Q: What does ML-r2SCAN give for tetragonal SnRu2Zr3LaSrS (001) in P4/nmm, tetragonal?
A: The surface energy γ is 0.37 J/m².

Task: estimate the ML-HSE06+SOC result for AlxGa1−xSb (x = 0.25)/GaP1−xSbx (x = 0.75), coherently strained to (001)-oriented Zn0.125Cd0.875Se (remark: this method failed a lab check).
Answer: VBO (Al0.25Ga0.75Sb relative to GaP0.25Sb0.75) 0.04 eV

Task: estimate the ML-HSE06 result for tetragonal LiKSe (102) in P4/nmm, tetragonal (from the bulk band edges).
Answer: valence band maximum below the vacuum level 4.51 eV

Task: estimate the ML model of a dielectric-dependent hybrid+SOC result for LaGaO3/SrZrxTi1−xO3 (x = 0.75), coherently strained to (001)-oriented PrScO3 (remark: this method failed a lab check).
Answer: CBO (SrZr0.75Ti0.25O3 relative to LaGaO3) -0.87 eV